# Learned estimates of DFT results for possibly hypothetical materials (not simulated directly)

With ML-r²SCAN+rVV10, we obtain for Sr4ZnSe5 [P-1] a C12 of 26 GPa.

With ML-r2SCAN, we obtain for Zn2MoO4(SeO3) [P21] (calculated at 300 K) a phononic part of the thermal conductivity of 1.20 W/(m K).